Q: What does ML-r2SCAN+D3 give for amorphous Ga–As–Te (24 at.% Ga, 23 at.% As and 53 at.% Te) (remark: a learned potential made the glass)?
A: The estimated electronic band gap ignoring tail states is 1.13 eV.

Task: estimate the ML-r2SCAN meta-GGA result for amorphous Si-Y-Sr-O-N (cation ratio Si:Y:Sr = 52:25:23, N/(N+O) = 0.32) (remark: a learned potential made the glass).
Answer: estimated band gap including tail states 3.34 eV

Q: What does ML-HSE06 hybrid DFT give for amorphous SiYTaOx (Si:Y:Ta = 56:31:13) (remark: a learned potential made the glass)?
A: The estimated band gap including tail states is 5.38 eV.

Q: What does ML-HSE06 hybrid DFT give for amorphous Si55Ta36Ti9 oxynitride with 19% N (remark: a learned potential made the glass)?
A: The estimated band gap including tail states is 3.47 eV.

Task: estimate the ML-r2SCAN meta-GGA result for amorphous Sc-Si-Al-O-N (cation ratio Sc:Si:Al = 37:33:30, N/(N+O) = 0.21) (remark: a learned potential made the glass).
Answer: estimated band gap including tail states 3.27 eV

Q: What does ML-r2SCAN meta-GGA give for amorphous Si-Y-Al-O-N (cation ratio Si:Y:Al = 66:20:14, N/(N+O) = 0.38) (remark: a learned potential made the glass)?
A: The estimated band gap including tail states is 3.54 eV.

Task: estimate the ML-HSE06 hybrid DFT result for amorphous Ga–Si–S (2 at.% Ga, 25 at.% Si and 73 at.% S) (remark: a learned potential made the glass).
Answer: estimated electronic band gap ignoring tail states 3.65 eV

Task: estimate the ML-r2SCAN meta-GGA result for amorphous AlSiYOx (Al:Si:Y = 54:42:4) (remark: a learned potential made the glass).
Answer: estimated band gap including tail states 4.50 eV

Task: estimate the ML-r2SCAN meta-GGA result for amorphous Si-La-Mg-O-N (cation ratio Si:La:Mg = 50:41:9, N/(N+O) = 0.27) (remark: a learned potential made the glass).
Answer: estimated band gap including tail states 3.26 eV

Task: estimate the ML-r2SCAN+D3 result for amorphous Se–S (11 at.% Se and 89 at.% S) (remark: a learned potential made the glass).
Answer: estimated electronic band gap ignoring tail states 2.45 eV

Task: estimate the ML-HSE06 hybrid DFT result for amorphous Si81Rh10Al9 oxynitride with 20% N (remark: a learned potential made the glass).
Answer: estimated band gap including tail states 3.89 eV

Q: What does ML-HSE06 hybrid DFT give for amorphous As33S67 (remark: a learned potential made the glass)?
A: The estimated electronic band gap ignoring tail states is 2.77 eV.

Q: What does ML-HSE06 hybrid DFT give for amorphous Fe–Si–Se–S (34 at.% Fe, 10 at.% Si, 51 at.% Se and 5 at.% S) (remark: a learned potential made the glass)?
A: The estimated electronic band gap ignoring tail states is 2.58 eV.

Task: estimate the ML-r2SCAN meta-GGA result for amorphous AlSiTaOx (Al:Si:Ta = 47:41:12) (remark: a learned potential made the glass).
Answer: estimated band gap including tail states 3.99 eV

Q: What does ML-r2SCAN meta-GGA give for amorphous Ga-Sc-Ta-Ti-O-N (cation ratio Ga:Sc:Ta:Ti = 70:13:9:8, N/(N+O) = 0.37) (remark: a learned potential made the glass)?
A: The estimated band gap including tail states is 2.53 eV.

Task: estimate the ML-HSE06 hybrid DFT result for amorphous Sb60La27Y13 oxide (remark: a learned potential made the glass).
Answer: estimated band gap including tail states 4.11 eV

Task: estimate the ML-HSE06 hybrid DFT result for amorphous Si–Se (23 at.% Si and 77 at.% Se) (remark: a learned potential made the glass).
Answer: estimated electronic band gap ignoring tail states 2.68 eV

Q: What does ML-HSE06 hybrid DFT give for amorphous Ta-Sr-Y-O-N (cation ratio Ta:Sr:Y = 79:11:10, N/(N+O) = 0.28) (remark: a learned potential made the glass)?
A: The estimated band gap including tail states is 3.47 eV.

Task: estimate the ML-r2SCAN+D3 result for amorphous Ga–As–Te–Se (8 at.% Ga, 24 at.% As, 56 at.% Te and 12 at.% Se) (remark: a learned potential made the glass).
Answer: estimated electronic band gap ignoring tail states 1.04 eV

Task: estimate the ML-r2SCAN meta-GGA result for amorphous Si-Ta-Ti-O-N (cation ratio Si:Ta:Ti = 64:21:15, N/(N+O) = 0.22) (remark: a learned potential made the glass).
Answer: estimated band gap including tail states 2.27 eV

Q: What does ML-r2SCAN meta-GGA give for amorphous Si41Y27Mg16Ti16 oxide (remark: a learned potential made the glass)?
A: The estimated band gap including tail states is 3.40 eV.

Task: estimate the ML-HSE06 hybrid DFT result for amorphous Ga–As–Se (8 at.% Ga, 15 at.% As and 77 at.% Se) (remark: a learned potential made the glass).
Answer: estimated electronic band gap ignoring tail states 1.98 eV

Task: estimate the ML-HSE06 hybrid DFT result for amorphous Si-La-O-N (cation ratio Si:La = 64:36, N/(N+O) = 0.27) (remark: a learned potential made the glass).
Answer: estimated band gap including tail states 4.44 eV

Task: estimate the ML-HSE06 hybrid DFT result for amorphous Si46Er29Mg25 oxide (remark: a learned potential made the glass).
Answer: estimated band gap including tail states 5.54 eV